Machine-learning estimates, not calculations

{"compound": "SiC", "space_group": "F-43m", "system": "migration of interstitial Hf, 3C, charge 0", "method": "ML-predicted HSE06", "long-range migration barrier [eV]": 1.79}
{"compound": "wurtzite GaN", "system": "Nb_Ga-Ga_i complex", "method": "surrogate HSE06", "neutral-state association energy [eV]": 1.57}